These calculated values have been blurred a little, so none is exact

Calculations on the W(Hf)–Al(Hf) center in monoclinic ordered Hf₀.₅Zr₀.₅O₂ (space group #7) (alloy in an ordered configuration) with approximate HSE06 (remark: some electrons of Al_Hf–W_Hf(-4) may be the host's own; Al_Hf–W_Hf(-4) may not be converged; some electrons of Al_Hf–W_Hf(-5) may be the host's own; Al_Hf–W_Hf(-5) may not be converged) yield a transition level above valence band (-4/-5) of 5 eV.